Surrogate-model predictions

Crystal	Case	Functional	Migration energy [eV]
SiC	Hf on the Si site paired with a Si vacancy in the 0 charge state, 4H	ML-predicted r2SCAN	5.41